orthorhombic Y<sub>4</sub>IrInO (Cmcm)
functional: ML-r2SCAN
mean interband ε2 from 800 to 2500 nm: 26.6

monoclinic Ca<sub>2</sub>Cu<sub>3</sub>Pd<sub>2</sub> (C2/m)
functional: ML-r2SCAN
mean interband ε2 from 800 to 2500 nm: 30.1

hexagonal Ba<sub>3</sub>Ag<sub>4</sub>Si<sub>2</sub> (P-6m2)
functional: ML-r2SCAN
mean interband ε2 from 800 to 2500 nm: 20.6

tetragonal Zr<sub>6</sub>Ag<sub>16</sub>Te<sub>8</sub>Ir<sub>3</sub>Au<sub>2</sub> (P4/mmm)
functional: ML-r2SCAN
mean interband ε2 from 800 to 2500 nm: 17.9